InPd2V in Cmcm was studied in ML-r2SCAN+rVV10, where its predicted VBM–CBM gap equals 0.00 eV.